Estimated by a model fitted to DFT

{"formula": "4H-SiC", "case": "diffusion of interstitial Cr, +2 charge state", "xc": "ML-DFT-HSE06", "migration barrier [eV]": 3.19}
{"formula": "ZrO2", "sg": "P42/nmc", "case": "Ru migration by the interstitial mechanism, tetragonal, charge 0", "xc": "ML-predicted DFT-r2SCAN", "migration barrier [eV]": 1.66}